Neural-network predictions for real and hypothetical materials:

the hexagonal Si3N4(10-10)/cubic BaS(100) interface was studied in ML-r2SCAN+rVV10 with HSE06 band edges, where its band offset VBM(film) − VBM(substrate) equals -0.4 eV. A neutral missing oxygen atom (VO) in HgAsO2 in No. 14 (oxygen-rich environment) was studied in ML-r2SCAN+rVV10, where its ΔEf equals 2.6 eV. Within ML-r2SCAN+rVV10 with HSE06 band edges, Fd-3m Si(100) on I-42d CuAlS2(101) is found to have a band offset VBM(film) − VBM(substrate) of 1.1 eV. Within ML-DFT (r2SCAN), the Rb2Na3LaTiHF11 (010) surface in No. 2 is found to have an E_vac − E_VBM of 5.6 eV. Within ML-r2SCAN+rVV10, RbCeAgS3 in Cmcm is found to have a bulk modulus B of 35 GPa. C16H12N2CdO8S4 in No. 2 was studied in ML-r2SCAN+rVV10, where its average electron effective mass equals 7 m_e. Within ML-r2SCAN with hybrid band edges, the GaN–Ge2Ta2O9 interface (remark: a learned potential made the glass; this method failed a lab check) is found to have a ΔEc (insulator relative to the semiconductor) of 1.5 eV. Within ML-DFT (r2SCAN), RbAl(SeO4)2 in No. 164 is found to have an optical permittivity ε_opt of 2.5. Within ML-DFT (r2SCAN), SiO2 with an OsBe overlayer (remark: a learned potential made the glass; this method failed a lab check) is found to have an effective work function (EWF) of 4.2 eV. Within ML-r2SCAN with HSE06 band edges, an YPd3 contact to Si(111), with segregated Al (remark: this method failed a lab check) is found to have a φBn of 0.6 eV. Sr2TaO3N in No. 63 was studied in ML-DFT (r2SCAN), where its estimated band-gap energy equals 1.3 eV. Within ML-r2SCAN+rVV10 with HSE06 band edges, a missing selenium atom (VSe) in GaCrSe3 in No. 62 (remark: further charges may be stable) is found to have a transition level ε(0/-) measured from the VBM of 1.4 eV. Within ML-r2SCAN+U, AlTiAsO6 in No. 102 is found to have an estimated band-gap energy of 2.0 eV. BaAg2P2 in I4/mmm was studied in ML-DFT (r2SCAN), where its bulk modulus B equals 71 GPa. Within ML-r2SCAN+rVV10, MgSnSbAs in No. 8 (at 300 kelvin) is found to have a lattice thermal conductivity κ_pure of isotopically pure material of 8 W/m-K. CoH24C15Se15N4O14 in No. 8 was studied in ML-DFT (r2SCAN), where its optical permittivity ε_opt equals 3.8. Within ML-DFT (r2SCAN), Y15In5Sn2P10S8 in No. 123 is found to have a bulk modulus B of 76 GPa. the cubic Mg3NF3(100)/hexagonal MoS2(0001) interface was studied in ML-r2SCAN+rVV10 with HSE06 band edges, where its band offset VBM(film) − VBM(substrate) equals -0.5 eV. Mg3Al3Ga4Fe3O18 in No. 67 was studied in ML-r2SCAN+U and HSE06, where its static dielectric constant ε0 equals 11. Silicon vacancy migration in VSi2 in No. 63 (path: the easiest) was studied in ML-r2SCAN on a learned potential's paths, where its migration barrier equals 0.4 eV. Within ML-HSE06+SOC, the In0.5Ga0.5As0.875P0.125/Zn0.875Mg0.125Se heterojunction, coherently strained to (110)-oriented Ge (remark: this method failed a lab check) is found to have a band offset CBM(second layer) − CBM(first layer) of 0.3 eV. C6H20I4N2S2Pb in No. 14 was studied in ML-r2SCAN+rVV10, where its average electron effective mass equals 0.5 m_e. Sr2CrPd3As4 in P-4m2 was studied in ML-DFT (r2SCAN), where its elastic shear modulus equals 31 GPa. the InSb/In0.625Al0.375P heterojunction, coherently strained to (001)-oriented GaAs was studied in ML-HSE06+SOC (remark: this method failed a lab check), where its band offset VBM(first layer) − VBM(second layer) equals 2.0 eV. SiO2 with a ZnRu overlayer was studied in ML-DFT (r2SCAN) (remark: a learned potential made the glass), where its work of adhesion Wad for rigid separation equals 0.3 J m-2. Within ML-r2SCAN+rVV10, the hexagonal Cd(0001)/orthorhombic MoO3(100) interface (remark: this method failed a lab check) is found to have an interfacial work of separation of 0.7 J m-2. a ZrNi2Si2 contact to AlP(110) was studied in ML-DFT (r2SCAN), where its energy per unit interface area equals 1.2 J m-2. the OsSb (210) surface in No. 62 was studied in ML-DFT (r2SCAN), where its work function φ equals 4.7 eV. Within ML-r2SCAN+rVV10, CaGe(PO4)2 in C2/c is found to have a mh of 2.6 m_e. the bct In(101)/cubic ZnGa2O4(100) interface was studied in ML-r2SCAN+rVV10 (remark: this method failed a lab check), where its interfacial work of separation equals 1.3 J m-2. C24H18N4O6PdS2 in No. 2 was studied in ML-DFT (r2SCAN), where its clamped-ion permittivity ε∞ computed with the r2SCAN functional equals 3.3. The (11-21) surface of NbIn2 in P6422 was studied in ML-DFT (r2SCAN), where its work function φ equals 4.2 eV.